Machine-learning estimates, not calculations

1. LaCu2 (0001)/CoGa (110) stack: ML-r2SCAN+rVV10 interfacial work of separation 2.75 J/m²
2. CaCO3 (10−14) covered by Hf (0001): ML-r2SCAN+rVV10 (remark: this method failed a lab check: a work of adhesion's change between two substrates) interfacial work of separation 1.03 J/m²
3. rock salt-type TaN (110) covered by Zr (0001): ML-r2SCAN+rVV10 (remark: this method has passed no lab check, and failed one on pairs that react) interfacial work of separation 4.33 J/m²
4. Zr2Se (010)/Cu (111) stack: ML-r2SCAN+rVV10 interfacial work of separation 2.72 J/m²
5. Ta2Se3 (10-1)/Ag2O (100) stack: ML-r2SCAN+rVV10 (remark: this method failed a lab check: work of separation) interfacial work of separation 1.15 J/m²
6. rutile-type TiO2 (101) covered by K (110): ML-r2SCAN+rVV10 (remark: this method failed a lab check: a work of adhesion's change between two substrates) interfacial work of separation 0.92 J/m²
7. R-3m SrSn2As2(0001) on P63/mmc Nd(0001): ML-r2SCAN+rVV10 interfacial work of separation 1.41 J/m²
8. YCu5 (10-10)/NbGe2 (10-11) stack: ML-r2SCAN+rVV10 interfacial work of separation 2.63 J/m²
9. MgPd (100)/Cu3NbS4 (100) stack: ML-r2SCAN+rVV10 (remark: this method failed a lab check: work of separation) interfacial work of separation 1.3 J/m²
10. Pb2OClF (010)/MgO (100) stack: ML-r2SCAN+rVV10 interfacial work of separation 0.27 J/m²
11. Fm-3m Au(100) on Pnma SrRuO3(010): ML-r2SCAN+rVV10 interfacial work of separation 1.43 J/m²
12. Co2B (101)/TaN (10-11) (P-6m2) stack: ML-r2SCAN+rVV10 interfacial work of separation 4.5 J/m²
13. SiTe2 (01-11)/MgAu (100) stack: ML-r2SCAN+rVV10 interfacial work of separation 1.4 J/m²
14. PdCoO2 (0001)/NdTe (100) stack: ML-r2SCAN+rVV10 interfacial work of separation 3.66 J/m²
15. Pd3Sn (100)/Nb (111) stack: ML-r2SCAN+rVV10 interfacial work of separation 4.4 J/m²
16. Nb5Ge3 (110)/ScNbO4 (110) stack: ML-r2SCAN+rVV10 (remark: this method failed a lab check: work of separation) interfacial work of separation 2.04 J/m²
17. MoB (110) covered by Os (0001): ML-r2SCAN+rVV10 (remark: this method has passed no lab check, and failed one on pairs that react) interfacial work of separation 4.72 J/m²
18. I4/mmm HfH2(101) on Pm-3m LiTl(100): ML-r2SCAN+rVV10 interfacial work of separation 1.35 J/m²
19. CoPt (001)/AuSn (10-11) stack: ML-r2SCAN+rVV10 interfacial work of separation 3.26 J/m²
20. Fm-3m PbSe(100) on P42/m PdS(001): ML-r2SCAN+rVV10 interfacial work of separation 0.85 J/m²
21. P-6m2 MoC(10-10) on Fm-3m NbC(100): ML-r2SCAN+rVV10 interfacial work of separation 2.86 J/m²
22. PtAl (100)/Zr3Ge (100) stack: ML-r2SCAN+rVV10 interfacial work of separation 3.11 J/m²
23. WC (10-10)/ScF3 (100) stack: ML-r2SCAN+rVV10 (remark: this method failed a lab check: work of separation) interfacial work of separation 0.45 J/m²
24. MgAu (100)/Pt (110) stack: ML-r2SCAN+rVV10 interfacial work of separation 4.04 J/m²
25. Ta-terminated Ta2AlC (0001) covered by TiAl (101): ML-r2SCAN+rVV10 (remark: this method has passed no lab check, and failed one on pairs that react) interfacial work of separation 4.42 J/m²
26. W(110) on GeO2(100) (rutile structure): ML-r2SCAN+rVV10 (remark: this method failed a lab check: a work of adhesion's change between two substrates) interfacial work of separation 2.82 J/m²
27. Pt (110)/GaF3 (01-12) stack: ML-r2SCAN+rVV10 (remark: this method failed a lab check: work of separation) interfacial work of separation 0.65 J/m²
28. ScGe (010)/Ti2AlN (10-10) stack: ML-r2SCAN+rVV10 interfacial work of separation 1.34 J/m²
29. Ca (111)/ZrW2 (111) stack: ML-r2SCAN+rVV10 interfacial work of separation 2.43 J/m²
30. NiGe (001)/Ni (111) stack: ML-r2SCAN+rVV10 interfacial work of separation 3.3 J/m²
31. Pt2Si3 (0001)/BaSnO3 (110) stack: ML-r2SCAN+rVV10 (remark: this method failed a lab check: work of separation) interfacial work of separation 2.56 J/m²
32. ScGe (010)/Nb4O5 (100) stack: ML-r2SCAN+rVV10 interfacial work of separation 2.41 J/m²